Read every value below as a machine-learned estimate of what the stated method would give, not as a calculation or measurement. Some random noise has been added.

The surrogate HSE06 functional places the binding energy (energy released when two neutral defects form a neutral pair) for a defect pair in bulk 2H-WS2 with the Si_S substitutional defect next to Re substituting for W at 0.9 eV.
For a defect pair in WS2 (P63/mmc) with one Hf atom in place of a host W atom next to substitutional O on the S site, the binding energy (cost of moving the two defects far apart, all species neutral) expected from surrogate HSE06 is about 0.76 eV.
The short answer is that the surrogate HSE06 neutral-pair binding energy for a single Si atom replacing O with an interstitial Cr atom as its nearest neighbour in bixbyite Sc2O3 is 3.39 eV.
The value we adopt for the surrogate HSE06 neutral complex binding energy of Zr occupying one Zn site immediately neighbouring a vacancy left by a missing Zn atom in zinc-blende ZnS is 4.97 eV.
